Neural-network predictions for possibly hypothetical materials:

When a FePt gate on amorphous SiO2 is calculated with ML-r2SCAN (remark: a learned potential made the glass; this method failed a lab check), the effective work function is 4.73 eV. When a W3Ti gate on amorphous HfSiO4 is calculated with ML-r2SCAN (remark: a learned potential made the glass; this method failed a lab check), the effective work function is 4.09 eV. When an Au3Sn gate on amorphous HfO2 is calculated with ML-r2SCAN (remark: a learned potential made the glass; this method failed a lab check), the effective work function is 4.45 eV. When largely disordered BeZn on amorphous ZrO2 is calculated with ML-r2SCAN (remark: a learned potential made the glass; this method failed a lab check), the effective work function is 3.71 eV.